Estimates, from a fitted model

For each compound: ML-estimated longitudinal sound velocity [km/s]; ML-estimated highest phonon frequency [cm⁻¹]; ML-estimated characteristic Debye temperature [K]
K6CdSnTe4S is 2.91, 240, 161
Mg2Si0.49Sn0.5P0.006Bi0.004 is 6.0, 270, 430
CaCeGaO4 is 6.0, 710, 441